Machine-learning estimates, not calculations

3C-SiC, defect pair of a germanium dopant on a silicon site and a germanium dopant on a silicon site
functional: surrogate DFT-HSE06
Eb (positive = bound) for neutral pair from neutral constituents: -0.06 eV

monoclinic Ga2O3, defect pair of a zinc dopant on a gallium site and an indium dopant on a gallium site
functional: ML-DFT-HSE06
remark: shallow levels aren't counted
ε(+/0) − Ev: 0.65 eV

tetragonal SnO (P4/nmm), palladium diffusing interstitially, q = +3
functional: surrogate DFT-r2SCAN
migration barrier: 0.98 eV

AlN, defect pair of a strontium dopant on an aluminum site and a carbon dopant on a nitrogen site
functional: ML-DFT-HSE06
Eb (positive = bound) for C_N^{0} + Sr_Al^{-} → (C_N-Sr_Al)^{-}: 0.82 eV

polar orthorhombic HfO2 (Pca21), oxygen-vacancy-assisted migration of oxygen-site selenium, q = 0
functional: surrogate DFT-HSE06
migration barrier: 3.35 eV

bulk 2H-WSe2 (P63/mmc), tin diffusing interstitially, q = +2
functional: estimated DFT-r2SCAN
migration barrier: 1.56 eV

GaN, defect pair of interstitial sodium and a gallium interstitial
functional: estimated DFT-HSE06
Eb (positive = bound) for neutral pair from neutral constituents: 0.32 eV

HfSiO4 (I41/amd), Sb on Hf's site next to Sc on Hf's site
functional: estimated DFT-HSE06
Eb (positive = bound) for p-type limit, EF = Ev: -0.15 eV